Predictions of a model fitted to DFT for possibly hypothetical materials (not simulated directly):

Compound, Symmetry, Functional, Modulus of elasticity in tension [GPa]
Ir3SeGe2, P6/mmm, ML-LDA, 225
Li2(NH3)Te, P3m1, ML-r2SCAN, 23
triclinic Cs2Li2Sr2CaSi2N6, #1, ML-r2SCAN, 71
orthorhombic NbO(VO4), #19, ML-r2SCAN+D4, 93